Machine-learning estimates for possibly hypothetical materials (not calculations).

We ran ML-r2SCAN on amorphous Fe67Zr11Cu5Si17 (at.%) (remark: a learned potential made the glass) and found that its material density is 7.02 g/cm3.

We ran ML-HSE06 on the (001) face of CZTS (space group P-42c, tetragonal) (from the bulk band edges) and found that its E_vac − E_VBM is 5.37 eV.